Surrogate-model predictions

When a single F interstitial directly beside a single K interstitial in θ-Al2O3 is calculated with ML-predicted HSE06, the binding energy for E_F pinned at the conduction band's bottom is 0.69 eV.